Estimated by a model fitted to DFT

When the Fm-3m LaH2(111)/P6_3/mmc Sc2O2S(0001) interface is calculated with ML-predicted r²SCAN+rVV10 (remark: this method failed a lab check: work of separation), the interface separation energy is 0.9 J/m2.

When the Ccce AuSn4(001)/Fm-3m Al(100) interface is calculated with ML-predicted r²SCAN+rVV10, the interface separation energy is 1.2 J/m2.

When the Pbcm TlF(100)/Pnma CaTiO3(001) interface is calculated with ML-predicted r²SCAN+rVV10, the interface separation energy is 0.4 J/m2.

When P63/mmc Hf(0001) on R-3c GaF3(0001) is calculated with ML-predicted r²SCAN+rVV10 (remark: this method failed a lab check: work of separation), the interface separation energy is 3.1 J/m2.

We ran ML-predicted r²SCAN+rVV10 on the Fm-3m La(111)/I-42d CuGaS2(101) interface (remark: this method failed a lab check: work of separation) and found that its interface separation energy is 2.3 J/m2.

When Pnma Ni2Ge(100) on I-42m Cu2ZnGeS4(001) is calculated with ML-predicted r²SCAN+rVV10 (remark: this method failed a lab check: work of separation), the interface separation energy is 1.6 J/m2.

When P4/mmm Ba2Nb5O9(001) on Fm-3m ZrC(100) is calculated with ML-predicted r²SCAN+rVV10, the interface separation energy is 1.3 J/m2.

We ran ML-predicted r²SCAN+rVV10 on the Fd-3m Lu2Sn2O7(110)/Fd-3m Ca2Ta2O7(110) interface and found that its interface separation energy is 3.2 J/m2.

When the R-3m KSmS2(10-14)/C2/m Ga2O3(100) interface is calculated with ML-predicted r²SCAN+rVV10, the interface separation energy is 0.5 J/m2.

When P63/mmc Tb(0001) on Pm-3n Nb3Au(111) is calculated with ML-predicted r²SCAN+rVV10, the interface separation energy is 3.3 J/m2.

We ran ML-predicted r²SCAN+rVV10 on Cr(110) deposited on zircon-type ScPO4(100) (remark: this method failed a lab check: a work of adhesion's change between two substrates) and found that its work of interfacial separation per unit area is 0.9 J/m2.

When the P6_3/mmc Pm(0001)/P-62m CaP(10-10) interface is calculated with ML-predicted r²SCAN+rVV10 (remark: this method failed a lab check: work of separation), the interface separation energy is 1.8 J/m2.

When the Im-3m Na(100)/I4/mmm Ca4Bi2O(001) interface is calculated with ML-predicted r²SCAN+rVV10 (remark: this method failed a lab check: work of separation), the interface separation energy is 0.4 J/m2.

When the Cmcm SnSe(010)/P-3m1 Ba5Nb4O15(0001) interface is calculated with ML-predicted r²SCAN+rVV10, the interface separation energy is 0.4 J/m2.

When the Imm2 Cu2GeTe3(121)/P6/mmm LaZn5(0001) interface is calculated with ML-predicted r²SCAN+rVV10, the interface separation energy is 1.6 J/m2.

We ran ML-predicted r²SCAN+rVV10 on the P6_3/mmc Mg(0001)/P4/nmm BaHfN2(001) interface (remark: this method failed a lab check: work of separation) and found that its interface separation energy is 0.5 J/m2.

We ran ML-predicted r²SCAN+rVV10 on P63/mmc Mg(10-11) on Pm-3m FeCo(110) and found that its interface separation energy is 2.7 J/m2.

When the I-42m Cu2CdSnTe4(001)/F-43m ZnTe(110) interface is calculated with ML-predicted r²SCAN+rVV10, the interface separation energy is 0.3 J/m2.

When the P6_3/mmc Zr(0001)/P6_3/mcm Y5Si3(0001) interface is calculated with ML-predicted r²SCAN+rVV10, the interface separation energy is 2.9 J/m2.

We ran ML-predicted r²SCAN+rVV10 on the Pm-3m CoGa(110)/R-3m NaScO2(0001) interface (remark: this method failed a lab check: work of separation) and found that its interface separation energy is 0.7 J/m2.

We ran ML-predicted r²SCAN+rVV10 on the I4_1/amd Sn(110)/Pmmn TaNi3(010) interface and found that its interface separation energy is 3.6 J/m2.

When the Im-3m W(110)/Pm-3m CsPbCl3(100) interface is calculated with ML-predicted r²SCAN+rVV10 (remark: this method failed a lab check: work of separation), the interface separation energy is 1.1 J/m2.

We ran ML-predicted r²SCAN+rVV10 on Fm-3m LaH2(110) on I-4 Zr3Te(110) and found that its interface separation energy is 1.8 J/m2.

When F-43m BeTe(110) on Cc Cu2GeSe3(010) is calculated with ML-predicted r²SCAN+rVV10, the interface separation energy is 1.2 J/m2.

When Cmcm YSi(010) on Immm V3B4(001) is calculated with ML-predicted r²SCAN+rVV10, the interface separation energy is 2.5 J/m2.

When the Pm-3m RbGeI3(100)/Pnma SrSnO3(010) interface is calculated with ML-predicted r²SCAN+rVV10, the interface separation energy is 0.8 J/m2.

When the P-3m1 Ta2C(01-11)/I-4 ZnGa2Se4(100) interface is calculated with ML-predicted r²SCAN+rVV10 (remark: this method failed a lab check: work of separation), the interface separation energy is 1.4 J/m2.

We ran ML-predicted r²SCAN+rVV10 on the Pm-3m ZrIr3(111)/Fm-3m Li3Sb(111) interface (remark: this method failed a lab check: work of separation) and found that its interface separation energy is 1.8 J/m2.

When Y(0001) on WO3(001) (monoclinic tungsten trioxide structure) is calculated with ML-predicted r²SCAN+rVV10 (remark: this method failed a lab check: a work of adhesion's change between two substrates), the work of interfacial separation per unit area is 3.8 J/m2.

When Pm-3m Na3OCl(100) on Pm-3m CsBr(110) is calculated with ML-predicted r²SCAN+rVV10, the interface separation energy is 0.4 J/m2.

When P4/nmm BaHfN2(001) on Fm-3m KBr(100) is calculated with ML-predicted r²SCAN+rVV10, the interface separation energy is 0.3 J/m2.

When the Pm-3m Sc3InN(100)/I-42d CuInTe2(001) interface is calculated with ML-predicted r²SCAN+rVV10 (remark: this method failed a lab check: work of separation), the interface separation energy is 2.2 J/m2.